Q: What does ML-HSE06 with spin–orbit coupling give for the Si0.5Ge0.5/Si0.75Ge0.25 interface, strained to Ge (001) (remark: this method failed a lab check)?
A: The electron barrier from the first layer into the second is -0.24 eV.

Task: estimate the ML-HSE06 with spin–orbit coupling result for the In0.8125Ga0.1875As0.6875P0.3125/AlAs interface, strained to In0.125Al0.875As (001) (remark: this method failed a lab check).
Answer: electron barrier from the first layer into the second 0.58 eV

Q: What does ML-HSE06 with spin–orbit coupling give for the InP/Hg0.3125Zn0.6875S0.5Se0.5 interface, strained to GaAs (001) (remark: this method failed a lab check)?
A: The electron barrier from the first layer into the second is -0.28 eV.

Task: estimate the ML-HSE06 with spin–orbit coupling result for Al0.75Ga0.25As/ZnS0.75Te0.25 on GaAs(110) (remark: this method failed a lab check).
Answer: electron barrier from the first layer into the second -0.30 eV

Q: What does ML-HSE06 with spin–orbit coupling give for the Ge0.90625Sn0.09375/Si interface, strained to Si (001) (remark: this method failed a lab check)?
A: The electron barrier from the first layer into the second is -0.31 eV.

Task: estimate the ML-HSE06 with spin–orbit coupling result for the MgS0.1875Se0.8125/In0.25Al0.75As0.6875Sb0.3125 interface, strained to GaSb (110) (remark: this method failed a lab check).
Answer: electron barrier from the first layer into the second -0.09 eV

Task: estimate the ML-HSE06 with spin–orbit coupling result for the GaSb/In0.3125Al0.6875Sb interface, strained to InP0.5625Sb0.4375 (001) (remark: this method failed a lab check).
Answer: electron barrier from the first layer into the second 0.57 eV

Task: estimate the ML-HSE06 with spin–orbit coupling result for the Al0.375Ga0.625N/In0.25Ga0.75N interface, strained to AlN (0001) (remark: this method failed a lab check).
Answer: electron barrier from the first layer into the second -1.17 eV

Q: What does ML-HSE06 with spin–orbit coupling give for the Al0.9375Ga0.0625As0.125Sb0.875/MgS interface, strained to Ge (110) (remark: this method failed a lab check)?
A: The electron barrier from the first layer into the second is 0.49 eV.

Task: estimate the ML-HSE06 with spin–orbit coupling result for the Al0.6875Ga0.3125As0.875P0.125/Al0.8125Ga0.1875As0.3125P0.6875 interface, strained to GaAs (001) (remark: this method failed a lab check).
Answer: electron barrier from the first layer into the second -0.33 eV

Q: What does ML-HSE06 with spin–orbit coupling give for the In0.4375Al0.5625As/Al0.5Ga0.5As interface, strained to GaAs (001) (remark: this method failed a lab check)?
A: The electron barrier from the first layer into the second is 0.20 eV.

Task: estimate the ML-HSE06 with spin–orbit coupling result for AlAs/Al0.375Ga0.625As0.8125P0.1875 on AlP(110) (remark: this method failed a lab check).
Answer: electron barrier from the first layer into the second 0.33 eV

Task: estimate the ML-HSE06 with spin–orbit coupling result for the Al0.0625Ga0.9375P0.625Sb0.375/In0.4375Al0.5625As0.375P0.625 interface, strained to InP (001) (remark: this method failed a lab check).
Answer: electron barrier from the first layer into the second 0.07 eV

Q: What does ML-HSE06 with spin–orbit coupling give for the AlN/In0.25Al0.125Ga0.625N interface, strained to AlN (0001) (remark: this method failed a lab check)?
A: The electron barrier from the first layer into the second is -1.58 eV.

Q: What does ML-HSE06 with spin–orbit coupling give for Al0.625Ga0.375As0.4375Sb0.5625/In0.5Ga0.5As on Zn0.375Cd0.625Se(001) (remark: this method failed a lab check)?
A: The electron barrier from the first layer into the second is -1.04 eV.

Q: What does ML-HSE06 with spin–orbit coupling give for Si0.0625Ge0.9375/Si0.5Ge0.5 on Si(001) (remark: this method failed a lab check)?
A: The electron barrier from the first layer into the second is -0.19 eV.

Q: What does ML-HSE06 with spin–orbit coupling give for Al0.75Ga0.25Sb/Al0.375Ga0.625Sb on In0.25Al0.75Sb(001) (remark: this method failed a lab check)?
A: The electron barrier from the first layer into the second is -0.25 eV.

Task: estimate the ML-HSE06 with spin–orbit coupling result for the CdTe/Hg0.5625Mg0.4375Te interface, strained to Hg0.5Cd0.5Te (001) (remark: this method failed a lab check).
Answer: electron barrier from the first layer into the second -0.28 eV

Task: estimate the ML-HSE06 with spin–orbit coupling result for the In0.125Ga0.875As/ZnSe interface, strained to Ge (110) (remark: this method failed a lab check).
Answer: electron barrier from the first layer into the second 0.18 eV

Task: estimate the ML-HSE06 with spin–orbit coupling result for the Al0.4375Ga0.5625As/Al0.3125Ga0.6875As0.875P0.125 interface, strained to GaAs (001) (remark: this method failed a lab check).
Answer: electron barrier from the first layer into the second -0.07 eV

Task: estimate the ML-HSE06 with spin–orbit coupling result for AlAs0.5625Sb0.4375/Cd0.125Mg0.875S0.3125Se0.6875 on GaAs(001) (remark: this method failed a lab check).
Answer: electron barrier from the first layer into the second -0.03 eV

Task: estimate the ML-HSE06 with spin–orbit coupling result for the Hg0.5625Cd0.4375S0.75Se0.25/GaAs interface, strained to AlAs0.625P0.375 (001) (remark: this method failed a lab check).
Answer: electron barrier from the first layer into the second 1.15 eV

Q: What does ML-HSE06 with spin–orbit coupling give for AlAs0.875P0.125/In0.125Al0.125Ga0.75As0.9375Sb0.0625 on InP(001) (remark: this method failed a lab check)?
A: The electron barrier from the first layer into the second is -0.29 eV.

Q: What does ML-HSE06 with spin–orbit coupling give for the In0.125Al0.125Ga0.75N/Al0.6875Ga0.3125N interface, strained to ZnO (0001) (remark: this method failed a lab check)?
A: The electron barrier from the first layer into the second is 0.97 eV.

Task: estimate the ML-HSE06 with spin–orbit coupling result for the Zn0.25Cd0.75Se/InAs0.3125P0.6875 interface, strained to In0.375Ga0.625Sb (001) (remark: this method failed a lab check).
Answer: electron barrier from the first layer into the second -0.14 eV

Q: What does ML-HSE06 with spin–orbit coupling give for the AlSb/AlAs0.0625Sb0.9375 interface, strained to GaSb (001) (remark: this method failed a lab check)?
A: The electron barrier from the first layer into the second is 0.00 eV.

Task: estimate the ML-HSE06 with spin–orbit coupling result for Al0.375Ga0.625As0.8125P0.1875/Al0.75Ga0.25As on GaAs(001) (remark: this method failed a lab check).
Answer: electron barrier from the first layer into the second -0.10 eV

Task: estimate the ML-HSE06 with spin–orbit coupling result for the In0.5625Ga0.4375As0.125P0.875/AlAs interface, strained to In0.125Al0.875As (001) (remark: this method failed a lab check).
Answer: electron barrier from the first layer into the second 0.14 eV

Task: estimate the ML-HSE06 with spin–orbit coupling result for the Si0.625Ge0.375/Al0.625In0.375As interface, strained to Ge (110) (remark: this method failed a lab check).
Answer: electron barrier from the first layer into the second 0.25 eV

Task: estimate the ML-HSE06 with spin–orbit coupling result for the GaAs0.0625Sb0.9375/In0.5625Al0.4375As interface, strained to InP (001) (remark: this method failed a lab check).
Answer: electron barrier from the first layer into the second -0.42 eV

Task: estimate the ML-HSE06 with spin–orbit coupling result for In0.25Ga0.75As0.1875Sb0.8125/MgSe0.5Te0.5 on In0.5Al0.5As(001) (remark: this method failed a lab check).
Answer: electron barrier from the first layer into the second 0.57 eV

Q: What does ML-HSE06 with spin–orbit coupling give for the In0.125Ga0.875As0.4375P0.5625/GaAs0.125P0.5625Sb0.3125 interface, strained to GaAs (001) (remark: this method failed a lab check)?
A: The electron barrier from the first layer into the second is 0.17 eV.